Machine-learning estimates, not calculations

Within surrogate r²SCAN+rVV10, ScNi₂ (110) [Fd3̄m] on a TlErS₂ (0001) [R3̄m] substrate (remark: this method failed a lab check: work of separation) is found to have an interfacial work of separation of 1.4 J/m^2.
ScGe (111) [Cmcm] on a HfSi (210) [Pnma] substrate was studied in surrogate r²SCAN+rVV10, where its interfacial work of separation equals 2.4 J/m^2.
Within surrogate r²SCAN+rVV10, YB₂ (101̄0) [P6/mmm] on a SiO₂ (101) [P4₁2₁2] substrate (remark: this method failed a lab check: work of separation) is found to have an interfacial work of separation of 2.9 J/m^2.
Ag(001) on NaF(110) (rock salt structure) was studied in surrogate r²SCAN+rVV10 (remark: this method failed a lab check: a work of adhesion's change between two substrates), where its interfacial work of separation equals 0.5 J/m^2.